Surrogate-model predictions

estimated DFT-r2SCAN predicts that vacancy-assisted diffusion of substitutional N on C sites in CSi in F-43m (3C, triply positive) has a migration barrier of 4.68 eV. estimated DFT-HSE06 predicts that vacancy-assisted diffusion of substitutional Br on S sites in SZn in F-43m (zinc-blende, triply positive) has a migration barrier of 1.62 eV. surrogate DFT-r2SCAN gives Ti interstitial migration in OZn in P63mc (wurtzite, doubly positive) a migration barrier of 1 eV. ML-estimated DFT-r2SCAN predicts that vacancy-assisted diffusion of substitutional Sr on Si sites in NiSi2 in Fm-3m (fluorite-type) has a migration barrier of 2.08 eV. ML-estimated DFT-HSE06 predicts that Mn interstitial migration in O3Sc2 in Ia-3 (bixbyite, singly positive) has a migration barrier of 0.96 eV. surrogate DFT-r2SCAN gives Sb interstitial migration in GaP in F-43m (zinc-blende, singly positive) a migration barrier of 0.89 eV. ML-predicted DFT-r2SCAN predicts that Mn interstitial migration in AsGa in F-43m (zinc-blende, triply positive) has a migration barrier of 0.88 eV. ML-estimated DFT-r2SCAN predicts that W interstitial migration in BeO in P63mc (wurtzite, triply positive) has a migration barrier of 2.24 eV. surrogate DFT-HSE06 gives C migration by the interstitial mechanism in GeO2 in P42/mnm (rutile, charge -2) a migration barrier of 1.61 eV. ML-estimated DFT-r2SCAN gives P interstitial migration in O2Si in P3221 (α-quartz, triply positive) a migration barrier of 1.16 eV. ML-predicted DFT-HSE06 gives As interstitial migration in HfO4Si in I41/amd (zircon-type, singly positive) a migration barrier of 0.68 eV. surrogate DFT-r2SCAN predicts that Ga migration by the interstitial mechanism in Si2N2O in Cmc21 (orthorhombic, charge -1) has a migration barrier of 0.77 eV. estimated DFT-HSE06 gives Mn migration by the interstitial mechanism in TiO2 in I41/amd (anatase, charge +2) a migration barrier of 0.83 eV. surrogate DFT-HSE06 predicts that In migration by the vacancy mechanism in HfO2 in P21/c (monoclinic, on Hf's site, paired with a vacancy of Hf, charge -5) has a migration barrier of 2.4 eV. ML-predicted DFT-r2SCAN gives H migration by the interstitial mechanism in InGaAs2 in P-4m2 (ordered zinc-blende, charge -1) a migration barrier of 0.79 eV. estimated DFT-r2SCAN predicts that Zn interstitial migration in Al2O3 in R-3c (corundum, net charge 0) has a migration barrier of 1.52 eV.